1. Sc3AlN [Pm-3m]: ML-r2SCAN bare plasma frequency ω_pl 3.11 eV
2. ScH [Cccm, orthorhombic]: ML-r2SCAN bare plasma frequency ω_pl 3.14 eV
3. Rh3Ga [Pm-3m, cubic]: ML-r2SCAN bulk modulus B 237 GPa
4. Al2GaLa6 [P4/nmm, tetragonal]: ML-r2SCAN G 20.5 GPa
5. Os4Ho3Si13 [P1, triclinic]: ML-r2SCAN formation energy from the elements -0.55 eV atom⁻¹
6. monolayer WSSe (S side down) on Ir(100): ML-r2SCAN+rVV10 with HSE06 band edges (remark: this method failed a lab check) Schottky barrier height for electrons 0.80 eV
7. amorphous Si81Ni19 oxynitride with 20% N: ML-r2SCAN+rVV10 (remark: a learned potential made the glass) per-atom formation energy -2.37 eV atom⁻¹
8. Hg0.1875Cd0.25Mg0.5625Te/CdTe heterojunction (substrate: CdTe(001)): ML-HSE06 + spin-orbit coupling (remark: this method failed a lab check) VBO (Hg0.1875Cd0.25Mg0.5625Te relative to CdTe) -0.24 eV
9. PbCa2TeO6 [C2/m, monoclinic]: ML-r2SCAN high-frequency dielectric constant ε_∞ (r2SCAN) 4.31
10. La2Y2Hf3Ti2N10 [P4mm]: ML-r2SCAN formation energy from the elements -1.81 eV atom⁻¹
11. Sn2CaSrC4O12 [Cc, monoclinic]: ML-HSE06 predicted band-gap energy 4.91 eV
12. ZnRhMn2 [F-43m, cubic], neutral V_Rh defect, Rh-rich: ML-r2SCAN defect formation enthalpy ΔH_f 1.89 eV